Surrogate-model predictions

* film of ZrIr3(100) [Pm-3m] on LaGa2(10-11) [P6/mmm]: estimated r2SCAN+rVV10 work of separation 4.13 J/m²
* film of Hf3AlN(010) [Cmcm] on Se(10-10) [P3121]: estimated r2SCAN+rVV10 (remark: this method failed a lab check: work of separation) work of separation 4.35 J/m²